A fitted model's guesses for real and hypothetical materials (not simulated directly).

Formula; Symmetry; Method; Fraction of daylight transmitted by a 10-nm-thick film [%]
La₂BiNiO₆; P2₁/c, monoclinic; ML-r2SCAN+U; 73.1